# A fitted model's guesses for materials that may not exist (not simulated directly)

* N₄Y₅Zr(100) slab in F222: ML-r²SCAN+rVV10 surface energy 1.26 J/m²
* HHfO₃P in Cc: ML-HSE06 estimated band gap 4.44 eV
* LiNaO in P4/nmm: ML-r²SCAN+U hole mass 2.59 m_e
* Nb8O11As5 in Amm2: ML-r²SCAN formation energy -2.05 eV per atom
* Al₃BiCr₃O₁₇Si in P4₂/mcm: ML-r²SCAN hole mass 2.03 m_e
* Hg₂Se₄Si in I4̄: ML-r²SCAN and r²SCAN+rVV10 electronic permittivity 8.4
* BaCu₂H₈(001) slab in C2, from the bulk band edges: ML-HSE06 ionization potential 5.14 eV
* In₄N₁₂TeTl₆ in Cm: ML-r²SCAN (remark: without LO-TO splitting) highest zone-center phonon frequency 1263 cm⁻¹
* glassy Sn-In-Al-O (cation ratio Sn:In:Al = 47:37:16): ML-r²SCAN with HSE06's shift (remark: a learned potential made the glass; this method failed a lab check) estimated Tauc gap 2.40 eV
* HfPdZr₂(130) slab in Cmcm: ML-r²SCAN work function 3.85 eV
* Ta₂C/Si(110), with interfacial Ga: ML-r²SCAN with HSE06 band edges (remark: this method failed a lab check) electron barrier 0.39 eV
* Ga₈SnTe₉(101) slab in P2₁2₁2: ML-RPBE adsorption energy of O by RPBE 0.42 eV
* O₈P₃Sr(101) slab in C2/m, from the bulk band edges: ML-HSE06 ionization potential 8.63 eV
* Al₈Pd₇ in Pm3̄m: ML-r²SCAN formation energy -0.86 eV per atom
* Os(0001) on Ta2Si(101) (CuAl2 structure): ML-r²SCAN+rVV10 (remark: this method failed a lab check) work of separation 5.27 J/m²
* junction between In₀.₇₅Ga₀.₂₅As₀.₈₁₂₅P₀.₁₈₇₅ and GaSb, pseudomorphic on In₀.₀₆₂₅Al₀.₉₃₇₅P(001): ML-HSE06+SOC (remark: this method failed a lab check) hole barrier from the first layer into the second -0.98 eV